Neural-network predictions for materials that may not exist.

Ag2HfO3 [P6_322, No. 182], interstitial oxygen, optimal growth conditions for forming the defect by ML-r²SCAN with HSE06 band edges (remark: further charges may be stable) → formation energy with Fermi level in mid gap 1.7 eV
Li8TaNb7O24 [R3, No. 146], substitutional tungsten on the tantalum site, optimal growth conditions for forming the defect by ML-r²SCAN with HSE06 band edges (remark: further charges may be stable) → formation energy with Fermi level in mid gap -1.1 eV
CsAs2Se3 [Pnma], N on Se's site, in the growth that favours it most by ML-r²SCAN+rVV10 with HSE06 band edges (remark: further charges may be stable) → formation energy with Fermi level in mid gap 2.4 eV
copper aluminum oxide [P6_3/mmc, No. 194], substitutional carbon on the oxygen site, optimal growth conditions for forming the defect by ML-r²SCAN with HSE06 band edges (remark: further charges may be stable) → formation energy with Fermi level in mid gap 7.2 eV
Mg2Cd3SeS4 [P-3m1, No. 164], vacant selenium site, optimal growth conditions for forming the defect by ML-r²SCAN with HSE06 band edges (remark: further charges may be stable) → formation energy with Fermi level in mid gap 0.4 eV
Dy6UO12 [R-3, No. 148], substitutional phosphorus on the oxygen site, optimal growth conditions for forming the defect by ML-r²SCAN with HSE06 band edges (remark: further charges may be stable) → formation energy with Fermi level in mid gap 3.8 eV
Zn2Si2As3P [C2, No. 5], substitutional niobium on the silicon site, optimal growth conditions for forming the defect by ML-r²SCAN with HSE06 band edges (remark: further charges may be stable) → formation energy with Fermi level in mid gap 2.3 eV
calcium-ferrite-type CaCo2O4, substitutional phosphorus on the oxygen site, optimal growth conditions for forming the defect by ML-r²SCAN with HSE06 band edges (remark: further charges may be stable) → formation energy with Fermi level in mid gap 6.9 eV
Ga3AlO6 [P-1], Cu on Ga's site, in the growth that favours it most by ML-r²SCAN with HSE06 band edges (remark: further charges may be stable) → formation energy with Fermi level in mid gap 1.1 eV
K2SrO2 [P-3m1], Sm on Sr's site, in the growth that favours it most by ML-r²SCAN with HSE06 band edges (remark: further charges may be stable) → formation energy with Fermi level in mid gap -0.4 eV
Fr2ZnF6 [P-1, No. 2], vacant zinc site, optimal growth conditions for forming the defect by ML-r²SCAN with HSE06 band edges (remark: further charges may be stable) → formation energy with Fermi level in mid gap 2.8 eV
Sr6Y2Ga4O15 [C2, No. 5], copper interstitial, optimal growth conditions for forming the defect by ML-r²SCAN with HSE06 band edges (remark: further charges may be stable) → formation energy with Fermi level in mid gap 1.6 eV
Bi2O2(SO4) [C2/c], interstitial H by an ML model of the study of a defect (r²SCAN+rVV10, against HSE06's band edges) (remark: further charges may be stable) → defect's formation energy in mid-gap, under the growth that favours it 0.7 eV
Na2Hf(BO3)2 [R-3, No. 148], substitutional magnesium on the hafnium site, optimal growth conditions for forming the defect by ML-r²SCAN with HSE06 band edges (remark: further charges may be stable) → formation energy with Fermi level in mid gap -0.2 eV
Ba2InSbO6 [Fm-3m], Na on Ba's site, in the growth that favours it most by ML-r²SCAN with HSE06 band edges (remark: further charges may be stable) → formation energy with Fermi level in mid gap 1.7 eV
Mg2HgCdSe4 [I-42m, No. 121], substitutional aluminum on the magnesium site, optimal growth conditions for forming the defect by ML-r²SCAN+rVV10 with HSE06 band edges (remark: further charges may be stable) → formation energy with Fermi level in mid gap -0.3 eV